Estimated by a model fitted to DFT

| crystal | method | remark | interfacial work of separation [J/m²] |
|---|---|---|---|
| CaMg₂As₂(0001) on CsCuO(110) | ML-estimated r²SCAN+rVV10 | - | 0.51 |
| Zr₂Ni(101) on Y₅Ge₃(10-10) | ML-estimated r²SCAN+rVV10 | - | 3.06 |
| Fd-3m Si(111) on F-43m AlP(110) | ML-estimated r²SCAN+rVV10 | - | 1.84 |
| LaRh(111) on IrO₂(101) | ML-estimated r²SCAN+rVV10 | - | 3.26 |
| FeSn(0001) on AlF₃(0001) | ML-estimated r²SCAN+rVV10 | this method failed a lab check: work of separation | 0.6 |
| Ni₃Sn₄(100) on MoP(10-11) | ML-estimated r²SCAN+rVV10 | - | 3.03 |
| t-ZrO₂(100) on MoO₃(100) | ML-estimated r²SCAN+rVV10 | - | 0.63 |
| FeAl₃Si₂(001) on Mo(100) | ML-estimated r²SCAN+rVV10 | - | 4.73 |
| Ni₃C(11-23) on PdHg(101) | ML-estimated r²SCAN+rVV10 | - | 2.84 |
| NbO(100) on AlO₂H(100) | ML-estimated r²SCAN+rVV10 | this method failed a lab check: work of separation | 1.09 |
| ThNi₂(0001) on W₂C(101) | ML-estimated r²SCAN+rVV10 | - | 4.75 |
| VTc(100) on CuAl(11-2) | ML-estimated r²SCAN+rVV10 | - | 4.26 |
| NbTe₄(111) on AgI(111)A | ML-estimated r²SCAN+rVV10 | this method failed a lab check: work of separation | 0.67 |
| FeBO₃(10-11) on SrCaSi(100) | ML-estimated r²SCAN+rVV10 | - | 2.15 |
| TaIr₃(100) on Pt(111) | ML-estimated r²SCAN+rVV10 | - | 5.88 |
| MoSe₂(0001) on MgBe₂N₂(10-11) | ML-estimated r²SCAN+rVV10 | - | 0.44 |
| ScAlN₂(010) [wurtzite (10-10)] on BaMgF₄(010) | ML-estimated r²SCAN+rVV10 | - | 0.93 |
| Nb₄AlC₃(0001) on ZrH₂(101) | ML-estimated r²SCAN+rVV10 | - | 2.99 |
| SrZn₂As₂(10-11) on RbSmSe₂(10-11) | ML-estimated r²SCAN+rVV10 | - | 0.55 |
| YSi(111) on CaMg₂N₂(10-11) | ML-estimated r²SCAN+rVV10 | this method failed a lab check: work of separation | 0.93 |
| P4/mmm BaNb7O9(001) on Pm-3m LaPb3(110) | ML-estimated r²SCAN+rVV10 | - | 1.3 |
| Mn₃Ga(001) on CoSi(100) | ML-estimated r²SCAN+rVV10 | - | 3.5 |
| MgCu₂(110) on BaBiO₃(10-1) | ML-estimated r²SCAN+rVV10 | this method failed a lab check: work of separation | 2.64 |
| HoRh(100) on tetragonal MoO₂(100) | ML-estimated r²SCAN+rVV10 | - | 3.05 |